Machine-learning estimates, not calculations

cuprite Cu2O, substitutional Ti on the Cu site adjacent to a vacant O site by ML-estimated HSE06 → fixed-charge binding energy (q = -1) 0.3 eV
zinc-blende BAs, arsenic on the boron site next to germanium on the boron site by surrogate HSE06 → binding energy (positive if they attract) (between neutral defects) 0.04 eV
HfO2 (space group Pca21), scandium substituting for hafnium next to interstitial copper by estimated HSE06 → binding energy (positive if they attract) (Fermi level at the host's own trapped hole's level) 0.3 eV
zinc-blende GaAs, Zn_Ga-N_i pair by estimated HSE06 (remark: shallow levels aren't counted) → transition level above valence band (0/-1) 0.75 eV
germanium, first-neighbour pair formed by the In-on-Ge substitution and the Fe_i defect by ML-estimated HSE06 → binding energy of the neutral pair 0.93 eV
bixbyite Y2O3, Hf at a site normally held by Y next to the Zn-on-Y substitution by surrogate HSE06 → binding energy (positive if they attract) (Hf_Y(+1) + Zn_Y(0) → Hf_Y–Zn_Y(+1)) 0.28 eV
Al2O3, Fe(Al) diffusing via V(Al) carrying total charge -1, corundum by estimated HSE06 → activation energy for migration 2.69 eV
crystalline InGaZnO4, with Ga and Zn ordered in rows, nearest-neighbor pair of the Zn vacancy and Si in place of one Zn atom by surrogate HSE06 (remark: shallow levels aren't counted) → ε(+2/+1) above the valence band maximum 0.59 eV
alpha-quartz SiO2, B substituting for Si paired with interstitial O by ML-HSE06 → pair binding energy at total charge -3 -1.65 eV
wurtzite BeO, one Fe atom in place of a host Be atom next to one Fe atom in an interstitial position by surrogate HSE06 → binding energy of the pair in charge state +1 0.83 eV
monoclinic ZrO2 (space group P21/c), Hf_Zr-Li_i pair by ML-HSE06 (remark: shallow levels aren't counted) → transition level above valence band (+1/-1) 5.06 eV
HfSiO4 (space group I41/amd), Fe on Si's site next to Mg on Si's site by estimated HSE06 → binding energy in the neutral charge state 0.96 eV